ML-r2SCAN predicts that cubic RhSiGe (#216) has an ε″ (interband, 1 eV) of 20.0. ML-r2SCAN predicts that monoclinic potassium heptafluoroniobate(V) (#15) has an electronic polarizability of 10.4 Å³ per formula unit.